ML-r2SCAN+rVV10 predicts that Rb4CuAgSb2 (space group C2/m) has a hole mass of 2.71 m_0.
ML-r2SCAN with HSE06 band edges predicts that the MoB/Ge (001) interface (remark: this method failed a lab check) has a Schottky barrier Φn of 0.64 eV.